Estimates for ideal, clean interfaces

Task: estimate the ML-estimated r2SCAN+rVV10 result for Im-3m Na(110) on Pm-3m TaIr3(111).
Answer: work of separation W$_{sep}$ 1.63 J m⁻²

Task: estimate the ML-estimated r2SCAN+rVV10 result for Co$_2$MnSn(110) grown on Mo$_2$N(001).
Answer: work of separation W$_{sep}$ 3.45 J m⁻²

Q: What does ML-estimated r2SCAN+rVV10 give for Fe$_3$C(010) grown on Ti$_6$Ge$_5$(110)?
A: The work of separation W$_{sep}$ is 4.01 J m⁻².

Q: What does ML-estimated r2SCAN+rVV10 give for R-3m HgIn(01-12) on P21/m HfTe3(001)?
A: The work of separation W$_{sep}$ is 0.67 J m⁻².